Estimates for ideal, clean interfaces

Fm-3m Pd(100) on P63/mmc Pm(0001)
functional: ML-estimated r2SCAN+rVV10
interface separation energy: 4.3 J/m2

BaTiO3(100) (P4mm) with a Co2FeAl(111) (Fm-3m) overlayer
functional: ML-estimated r2SCAN+rVV10
remark: this method failed a lab check: work of separation
interface separation energy: 2 J/m2

ZnCr2O4(100) (Fd-3m) with a NiSb(10-11) (P6_3/mmc) overlayer
functional: ML-estimated r2SCAN+rVV10
remark: this method failed a lab check: work of separation
interface separation energy: 1.7 J/m2

ErNiSb(110) (F-43m) with a Fe(110) (Im-3m) overlayer
functional: ML-estimated r2SCAN+rVV10
remark: this method failed a lab check: work of separation
interface separation energy: 2.9 J/m2

CaHCl(001) (P4/nmm) with an Ir2Si(100) (Pnma) overlayer
functional: ML-estimated r2SCAN+rVV10
remark: this method failed a lab check: work of separation
interface separation energy: 0.6 J/m2

ZrO2(001) (P4_2/nmc) with a Tb(0001) (P6_3/mmc) overlayer
functional: ML-estimated r2SCAN+rVV10
remark: this method failed a lab check: work of separation
interface separation energy: 2.2 J/m2

Cs2PbCl6(110) (Fm-3m) with a HfO2(001) (P4_2/nmc) overlayer
functional: ML-estimated r2SCAN+rVV10
interface separation energy: 0.4 J/m2

Im-3m Nb(111) on F-43m AlP(111)B
functional: ML-estimated r2SCAN+rVV10
remark: this method failed a lab check: work of separation
interface separation energy: 3.4 J/m2

Zn(0001) on top of BiOCl(001)
functional: ML-estimated r2SCAN+rVV10
remark: this method failed a lab check: a work of adhesion's change between two substrates
work of interfacial separation per unit area: 0.3 J/m2

Li(110) (Im-3m) with a LiPd(0001) (P-6m2) overlayer
functional: ML-estimated r2SCAN+rVV10
interface separation energy: 2.5 J/m2

Au(111) on top of B-ended AlB2(0001)
functional: ML-estimated r2SCAN+rVV10
remark: this method has passed no lab check, and failed one on pairs that react
work of interfacial separation per unit area: 2.1 J/m2

MoSi2(101) (I4/mmm) with a NiAl(110) (Pm-3m) overlayer
functional: ML-estimated r2SCAN+rVV10
interface separation energy: 3.6 J/m2

Pt(001) on top of Mo-ended Mo3Si(110)
functional: ML-estimated r2SCAN+rVV10
remark: this method has passed no lab check, and failed one on pairs that react
work of interfacial separation per unit area: 5.6 J/m2

Ca2Al2O5(010) (Ima2) with a Nb3Sn(110) (Pm-3n) overlayer
functional: ML-estimated r2SCAN+rVV10
remark: this method failed a lab check: work of separation
interface separation energy: 2.3 J/m2

GeTe(100) (Fm-3m) with a TaMoN(001) (P4/nmm) overlayer
functional: ML-estimated r2SCAN+rVV10
remark: this method failed a lab check: work of separation
interface separation energy: 1.6 J/m2

MgPd(100) (Pm-3m) with a ZrTe2(0001) (P-3m1) overlayer
functional: ML-estimated r2SCAN+rVV10
interface separation energy: 1.3 J/m2